ML-r2SCAN+rVV10 with HSE06 band edges predicts that the P2_1/c La2Si2O7(011)/F-43m CuCl(110) heterojunction, fit 2 has a valence offset (film less substrate) of -1.78 eV.
ML-r2SCAN+U and HSE06 predicts that ZrTiMn6O16 [P3] has a static dielectric constant of 21.9.